# ML estimates for possibly hypothetical materials

Compound	Space group	System	Functional	Remark	Result
AlBa2S4	P-1	-	ML-r2SCAN	-	electronic dielectric constant 4.55
AlNbO4	C2/m	H interstitial defect (H_{i})	ML-DD-RSH-CAM	further charges may be stable	E(+1/0) - E_VBM 4.87 eV
(10-1) Cu4O9Ta2 surface	P-1	-	ML-r2SCAN	-	valence band maximum below the vacuum level 6.12 eV
Ga(010)–WO3(010) interface	-	-	ML-r2SCAN+rVV10 with HSE06 band edges	-	Ec − EF at the interface -0.11 eV
SrCaMg4N4	C2/m	-	ML-HSE06	-	formation energy per atom -0.75 eV per atom
AlNaP2S6	P-1	-	ML-r2SCAN	-	predicted energy gap 3.09 eV
(11-23) O8Zn2Zr3 surface	P63mc	-	an ML model of the study of adsorption in HSE06 (starting from r2SCAN's structures)	-	energy of hydrogen adsorption with the Heyd–Scuseria–Ernzerhof (HSE06) functional 0.50 eV
Al13Fe6	I4/m	-	ML-r2SCAN	-	ρ(300 K) 76 uOhm cm
(01-18) AgBiPPb surface	R3m	-	ML-r2SCAN+rVV10	-	work function φ 4.21 eV
B6Pt2YZr3	Cm	-	ML-r2SCAN	-	predicted energy gap 0.00 eV
Fm-3m ZrC(100) on I-42d ZnGeAs2(110)	-	-	ML-r2SCAN+rVV10	this method failed a lab check	work of separation per unit area 1.12 J/m²
Lu5HfC4	C2/m	(100) surface	ML-r2SCAN+rVV10	-	work function φ 3.34 eV
melt-quenched amorphous Ge14Sb7Te79	-	-	ML-r2SCAN with HSE06's shift	a learned potential made the glass; this method failed a lab check	predicted Tauc optical gap 0.56 eV
CaNi2O2	I41/amd	-	ML-HSE06	-	predicted energy gap 2.21 eV
Cd14O38PtSi7Sr	Imm2	-	ML-r2SCAN+D4	without LO-TO splitting	highest optical phonon frequency at Γ 1074 cm⁻¹
amorphous Ga8Ge9S83	-	-	ML-HSE06	a learned potential made the glass	predicted band gap (tail states excluded) 2.73 eV
Eu3N7P3	P2/c	-	ML-HSE06	-	predicted energy gap 2.43 eV
Mn3O2S	Cc	-	ML-r2SCAN	-	static dielectric constant ε0 10.1
Ag2CdSnTe4	I-42m	interstitial Al	an ML model of the study of a defect (r2SCAN, against HSE06's band edges)	further charges may be stable	defect formation energy for a midgap Fermi level, minimized over the allowed atomic chemical potentials 2.05 eV
Ba2Zn5Ge3	Ibam	-	ML-r2SCAN	-	ħω_p 3.30 eV
FNaNb2O6Sr	I-4m2	-	ML-r2SCAN	-	effective hole mass 2.43 mₑ
BaSbO2Cl	Cmcm	Se on Sb's site	ML-DD-RSH-CAM	further charges may be stable	E(+1/0) - E_VBM 2.74 eV
F3Fe3LuO3	P63/m	-	ML-r2SCAN+U	-	effective hole mass 30.8 mₑ
F-43m BeSe(111)A/R-3m NaInSe2(10-14) stack	-	-	ML-r2SCAN+rVV10 with HSE06 band edges	-	ΔEv (BeSe relative to NaInSe2) 0.59 eV